Machine-learning estimates, not calculations

- β-Ga2O3, N–vacancy pair moving on the O sublattice, triply positive: ML-estimated DFT-r2SCAN migration barrier 1.98 eV
- SnO2 [P42/mnm], Mo migration by the interstitial mechanism, rutile, charge +6: estimated DFT-r2SCAN migration barrier 1.36 eV
- monoclinic ZrO2, migration of the Co interstitial, singly positive: ML-predicted DFT-HSE06 migration barrier 2.78 eV
- fluorite-type NiSi2, Sc–vacancy pair moving on the Ni sublattice: estimated DFT-r2SCAN migration barrier 3.39 eV
- bixbyite In2O3, migration of the Ta interstitial, singly positive: ML-predicted DFT-r2SCAN migration barrier 1.92 eV
- θ-Al2O3, migration of the Pd interstitial, singly positive: ML-estimated DFT-r2SCAN migration barrier 0.39 eV
- fcc Pt, Pd–vacancy pair moving on the Pt sublattice: ML-predicted DFT-r2SCAN migration barrier 1.45 eV
- 3C-SiC, Mo–vacancy pair moving on the Si sublattice, doubly negative: surrogate DFT-HSE06 migration barrier 4.35 eV
- zinc-blende GaSb, migration of the Br interstitial, singly positive: estimated DFT-r2SCAN migration barrier 1.06 eV
- InP [F-43m], Pt migration by the interstitial mechanism, zinc-blende, charge 0: ML-predicted DFT-r2SCAN migration barrier 0.74 eV
- diamond-cubic Ge, migration of the Ga interstitial, singly negative: estimated DFT-r2SCAN migration barrier 0.81 eV
- zircon-type HfSiO4, migration of the C interstitial, net charge 0: ML-predicted DFT-HSE06 migration barrier 1.89 eV
- zinc-blende GaAs, migration of the Fe interstitial, net charge 0: ML-DFT-r2SCAN migration barrier 0.54 eV
- polar orthorhombic HfO2, P–vacancy pair moving on the O sublattice, singly negative: ML-estimated DFT-r2SCAN migration barrier 2.89 eV
- rock-salt MgO, K–vacancy pair moving on the Mg sublattice, triply negative: ML-DFT-r2SCAN migration barrier 2.45 eV
- bulk 2H-WS2, migration of the Ga interstitial, singly positive: ML-DFT-r2SCAN migration barrier 1.32 eV